Estimates for ideal, clean interfaces

{"compound": "R-3c Ga2O3(0001) on P312 SrGeTeO6(0001)", "method": "ML-r2SCAN+rVV10", "work of separation [J/m^2]": 0.95}
{"compound": "B2 TiRe(100)/cubic LaPt2(111)", "method": "ML-r2SCAN+rVV10", "work of separation [J/m^2]": 3.73}
{"compound": "monoclinic TaSb2(001)/orthorhombic NiSi(111)", "method": "ML-r2SCAN+rVV10", "work of separation [J/m^2]": 3.16}
{"compound": "tetragonal Ta2Ni(110)/rhombohedral RbSmS2(10-14)", "method": "ML-r2SCAN+rVV10", "remark": "this method failed a lab check: work of separation", "work of separation [J/m^2]": 2.07}